{"formula": "AlInAs2 (100) (P-4m2) [zincblende (110)] covered by TiAl3 (101) (I4/mmm)", "xc": "ML-r2SCAN+rVV10 with HSE06 band edges", "remark": "this method failed a lab check", "n-type Schottky barrier height [eV]": 0.50}
{"formula": "Fm-3m TiN(100) on R-3 ZnPtF6(12-32)", "xc": "ML-r2SCAN+rVV10 with HSE06 band edges", "remark": "this method failed a lab check", "n-type Schottky barrier height [eV]": 0.99}
{"formula": "Si2N2O (100) (Cmc2_1) covered by Ti2AlC (0001) (P6_3/mmc)", "xc": "ML-r2SCAN+rVV10 with HSE06 band edges", "remark": "this method failed a lab check", "n-type Schottky barrier height [eV]": 3.43}
{"formula": "PbBi2S4 (001) (Pnma) covered by NbB (010) (Cmcm)", "xc": "ML-r2SCAN+rVV10 with HSE06 band edges", "remark": "this method failed a lab check", "n-type Schottky barrier height [eV]": -0.16}
{"formula": "Fm-3m Ag(111) on R-3 SbI3(0001)", "xc": "ML-r2SCAN+rVV10 with HSE06 band edges", "remark": "this method failed a lab check", "n-type Schottky barrier height [eV]": 0.05}
{"formula": "Sr4As2O (110) (I4/mmm) covered by Mg (0001) (P6_3/mmc)", "xc": "ML-r2SCAN+rVV10 with HSE06 band edges", "remark": "this method failed a lab check", "n-type Schottky barrier height [eV]": 0.82}
{"formula": "BaS (100) (Fm-3m) covered by W (100) (Pm-3n)", "xc": "ML-r2SCAN+rVV10 with HSE06 band edges", "remark": "this method failed a lab check", "n-type Schottky barrier height [eV]": 0.36}
{"formula": "P63/mmc RhTe(10-10) on R-3m Sr2NI(11-20), fit 3", "xc": "ML-r2SCAN+rVV10 with HSE06 band edges", "remark": "this method failed a lab check", "n-type Schottky barrier height [eV]": 1.82}
{"formula": "PbS (110) (Fm-3m) covered by CoGe2 (110) (Cmce)", "xc": "ML-r2SCAN+rVV10 with HSE06 band edges", "remark": "this method failed a lab check", "n-type Schottky barrier height [eV]": -0.05}
{"formula": "Sc2Si2O7 (110) (C2/m) covered by YMg (110) (Pm-3m)", "xc": "ML-r2SCAN+rVV10 with HSE06 band edges", "remark": "this method failed a lab check", "n-type Schottky barrier height [eV]": 1.00}
{"formula": "SiC (110) (F-43m) covered by TiAl3 (001) (I4/mmm)", "xc": "ML-r2SCAN+rVV10 with HSE06 band edges", "remark": "this method failed a lab check", "n-type Schottky barrier height [eV]": 0.57}
{"formula": "Ba2ZnO3 (001) (C2/c) covered by Ti5Al2C3 (0001) (R-3m)", "xc": "ML-r2SCAN+rVV10 with HSE06 band edges", "remark": "this method failed a lab check", "n-type Schottky barrier height [eV]": 0.73}
{"formula": "I41/amd YSi2(001) on Pnma YScO3(001)", "xc": "ML-r2SCAN+rVV10 with HSE06 band edges", "remark": "this method failed a lab check", "n-type Schottky barrier height [eV]": 2.55}
{"formula": "GaN (110) (F-43m) covered by TaAs (001) (I4_1md)", "xc": "ML-r2SCAN+rVV10 with HSE06 band edges", "remark": "this method failed a lab check", "n-type Schottky barrier height [eV]": 0.78}
{"formula": "PdS (001) (P4_2/m) covered by MgAu (111) (Pm-3m)", "xc": "ML-r2SCAN+rVV10 with HSE06 band edges", "remark": "this method failed a lab check", "n-type Schottky barrier height [eV]": -0.17}
{"formula": "Cmcm YSi(001) on R-3m GeSb2Te4(0001)", "xc": "ML-r2SCAN+rVV10 with HSE06 band edges", "remark": "this method failed a lab check", "n-type Schottky barrier height [eV]": -0.12}
{"formula": "Sm2O2Se (01-11) (P-3m1) covered by W (110) (Im-3m)", "xc": "ML-r2SCAN+rVV10 with HSE06 band edges", "remark": "this method failed a lab check; 4f levels left out", "n-type Schottky barrier height [eV]": 0.91}
{"formula": "I4/mmm Pt2Si(112) on P-3m1 SrCd2As2(10-11)", "xc": "ML-r2SCAN+rVV10 with HSE06 band edges", "remark": "this method failed a lab check", "n-type Schottky barrier height [eV]": 0.45}
{"formula": "Ccce AuSn4(001) on Fm-3m HfO2(111)", "xc": "ML-r2SCAN+rVV10 with HSE06 band edges", "remark": "this method failed a lab check", "n-type Schottky barrier height [eV]": 1.62}
{"formula": "Fd-3m YPt2(111) on P21/c As2S3(010)", "xc": "ML-r2SCAN+rVV10 with HSE06 band edges", "remark": "this method failed a lab check", "n-type Schottky barrier height [eV]": 1.41}
{"formula": "I41md NbP(001) on Cc Cu2SnS3(010)", "xc": "ML-r2SCAN+rVV10 with HSE06 band edges", "remark": "this method failed a lab check", "n-type Schottky barrier height [eV]": 0.00}
{"formula": "Li2ZrF6 (10-10) (P-31m) covered by MoTe2 (001) (P2_1/m)", "xc": "ML-r2SCAN+rVV10 with HSE06 band edges", "remark": "this method failed a lab check", "n-type Schottky barrier height [eV]": 3.36}
{"formula": "SrGa4O7 (100) (C2/c) covered by ScPt (110) (Pm-3m)", "xc": "ML-r2SCAN+rVV10 with HSE06 band edges", "remark": "this method failed a lab check", "n-type Schottky barrier height [eV]": 0.53}
{"formula": "Sb2TeSe2 (0001) (R3m) covered by PtAl (100) (P2_13)", "xc": "ML-r2SCAN+rVV10 with HSE06 band edges", "remark": "this method failed a lab check", "n-type Schottky barrier height [eV]": -0.18}
{"formula": "Ba3V2O8 (01-12) (R-3m) covered by Au (100) (Fm-3m)", "xc": "ML-r2SCAN+rVV10 with HSE06 band edges", "remark": "this method failed a lab check", "n-type Schottky barrier height [eV]": 2.24}
{"formula": "PbS (100) (Fm-3m) covered by Ti3AlC (110) (Pm-3m)", "xc": "ML-r2SCAN+rVV10 with HSE06 band edges", "remark": "this method failed a lab check", "n-type Schottky barrier height [eV]": 0.01}
{"formula": "AlN (10-10) (P6_3mc) covered by WB2 (0001) (P6_3/mmc)", "xc": "ML-r2SCAN+rVV10 with HSE06 band edges", "remark": "this method failed a lab check", "n-type Schottky barrier height [eV]": 2.62}
{"formula": "MgAl2Se4 (0001) (R-3m) covered by Ti3SiC2 (0001) (P6_3/mmc)", "xc": "ML-r2SCAN+rVV10 with HSE06 band edges", "remark": "this method failed a lab check", "n-type Schottky barrier height [eV]": 0.17}
{"formula": "CaZrO3 (010) (Pnma) covered by CrSb (10-10) (P6_3/mmc), fit 2", "xc": "ML-r2SCAN+rVV10 with HSE06 band edges", "remark": "this method failed a lab check", "n-type Schottky barrier height [eV]": 1.99}
{"formula": "P-3m1 Ag2F(01-11) on P63mc ZnO(10-10)", "xc": "ML-r2SCAN+rVV10 with HSE06 band edges", "remark": "this method failed a lab check", "n-type Schottky barrier height [eV]": 0.50}
{"formula": "TiO2 (100) (P4_2/mnm) covered by HfTe3 (001) (P2_1/m)", "xc": "ML-r2SCAN+rVV10 with HSE06 band edges", "remark": "this method failed a lab check", "n-type Schottky barrier height [eV]": 0.59}
{"formula": "P-3m1 Ag2F(10-10) on P63/mmc MgMoN2(10-10)", "xc": "ML-r2SCAN+rVV10 with HSE06 band edges", "remark": "this method failed a lab check", "n-type Schottky barrier height [eV]": 1.63}